Within ML-r2SCAN+rVV10 with HSE06 band edges, Pnma GeSe(100) on Cmc21 SrBi2Ta2O9(100) is found to have a VBO (GeSe relative to SrBi2Ta2O9) of 2.98 eV.
non-crystalline Ge45Ga37Te18 was studied in ML-r2SCAN+rVV10 (remark: a learned potential made the glass), where its density equals 5.39 g/cm³.
Pt3In on GaSb(110) was studied in ML-r²SCAN, where its interfacial energy σ equals -0.07 J m⁻².
Within ML-HSE06, HfGe2O6 in C2/m is found to have an optical dielectric constant of 3.69.
Within ML-HSE06, Si on B's site in KNa2BO3 in Pmmn (remark: further charges may be stable) is found to have a (+/0) CTL above the VBM of 2.34 eV.
Within an ML model of a learned potential, non-crystalline Si0.83Sc0.1Al0.07O0.96N0.64 is found to have a density of 2.75 g/cm³.
Within ML-r²SCAN, YSe on CdSe(000-1) is found to have an interfacial energy σ of -0.98 J m⁻².
ZnSn2CdPt in P21/m was studied in ML-r²SCAN, where its ωp equals 5.07 eV.
Within ML-r²SCAN, amorphous Fe36Co44B20 (remark: a learned potential made the glass; the modulus is about 15% above a fully relaxed glass's) is found to have a Young's modulus (Y) of 179 GPa.
Within ML-r2SCAN+rVV10, tantalum(110) deposited on strontium hafnate (001) (remark: this method failed a lab check) is found to have an interfacial work of separation of 2.15 J m⁻².
Within ML-r2SCAN with hybrid band edges, a-Lu0.6Er0.4O1.09N0.27 on a SiGe substrate (remark: a learned potential made the glass; this method failed a lab check; 4f levels left out) is found to have a ΔEc (Lu0.6Er0.4O1.09N0.27 relative to SiGe) of 1.70 eV.
A (210)-oriented surface of Zn11La in I41/amd was studied in ML-r²SCAN, where its surface energy equals 1.21 J m⁻².
the Pd host with Sr solute at T = 550 K was studied in ML-r²SCAN, where its ΔG_seg at grain boundaries equals -1.09 eV.
In5Ge3 in P-3m1 was studied in ML-r²SCAN, where its bulk resistivity at room temperature equals 33.0 μΩ-cm.
A (0001)-oriented surface of LaErO3 in R-3 was studied in ML-r²SCAN (remark: 4f levels left out), where its E_vac − E_VBM equals 3.60 eV.
Within ML-r²SCAN, the (100) surface of Sc2SiO4S in Pbcm is found to have a surface energy of 0.83 J m⁻².
the aluminum arsenide–InAs0.6875P0.3125 heterointerface, (001) orientation, at the in-plane lattice constant of AlAs0.875Sb0.125 was studied in ML-HSE06 + spin-orbit coupling (remark: this method failed a lab check), where its VBO (AlAs relative to InAs0.6875P0.3125) equals -0.62 eV.
Within ML-r²SCAN, TlHSO4 in P21/c is found to have a shear elastic modulus of 8.1 GPa.
MgCaOS in I41/a (evaluated at temperature T = 300 K) was studied in ML-r²SCAN, where its isotope-pure lattice thermal conductivity (LTC) equals 3.8 W/(m K).
Cd5B2Se8 in I-4m2 was studied in ML-r²SCAN, where its shear elastic modulus equals 19.3 GPa.
non-crystalline SiO2-P2O5-K2O (molar ratio 78:11.6:10.4) was studied in ML-r2SCAN+rVV10 (remark: a learned potential made the glass), where its Young's modulus (Y) equals 43.3 GPa.
Within ML-HSE06 + spin-orbit coupling, Hg0.625Zn0.375S0.8125Te0.1875/Zn0.0625Cd0.9375S on Zn0.0625Cd0.9375S(110) (remark: this method failed a lab check) is found to have a CBO (Zn0.0625Cd0.9375S relative to Hg0.625Zn0.375S0.8125Te0.1875) of 0.51 eV.
perovskite Ti3AlC(100)/cubic calcium sulfide (100), coincidence cell 2 was studied in ML-r2SCAN+rVV10 (remark: this method failed a lab check), where its interfacial work of separation equals 1.05 J m⁻².
RhAl2SbO7 in Imma was studied in ML-r²SCAN, where its optical dielectric constant equals 4.42.